Estimates for ideal, clean interfaces

Compound, Method, Work of separation [J/m²]
cubic ErMg(100) deposited on hexagonal TaSi2(10-10), ML-r²SCAN+rVV10, 3.48